Estimates, from a fitted model

# ML-estimated direct gap [eV]; ML-estimated Debye temperature [K]; ML-estimated band-gap energy [eV]
GeSe0.33S0.67: 1.43 250 1.44
Na15Ga5Sn2S17: 3.35 266 2.89
Cs3La7Se12: 2.54 183 2.38
TlAgPdSe3: 0.66 148 0.63
trigonal Rb2RhC2 (P-3m1): 2.05 201 2.12
C0.92N0.08: 2.31 955 2.10
LiSmTcI4Cl4: 1.72 142 1.45
HfO3: 5.26 427 4.99
La3Ag4I13: 2.91 114 3.18
LiSn2HgAs3: 0.51 197 0.42
MnCN2: 3.33 412 3.50
CdAg2(GeS3)2: 2.67 221 2.35
Si0.0065Sn0.0195Ge0.966N0.008: 0.73 340 0.62
orthorhombic AuSBr (Pnma): 2.08 122 1.90
K2PdN2: 1.87 266 1.14
cubic ClIrSn (F-43m): 2.00 274 1.50
Gd0.1Tm1.9O3: 5.86 392 5.50
Si0.99Ge0.01O: 3.08 527 2.92
ZrAsN3: 3.13 519 2.60
Fe4SiC4: 0.78 624 0.74
Ca6AgAl6InO17: 5.10 476 4.99
As3Ge3Ir: 1.11 349 0.83
GeS0.7Se0.3: 1.45 251 1.45
SrHoCuS3: 2.66 287 2.51
H2O4RbSb: 4.71 314 4.01
NbAg3Te4: 1.78 143 1.43
trigonal ScCuSe2 (P3m1): 1.69 256 1.33
Mg3SnS: 1.19 333 0.72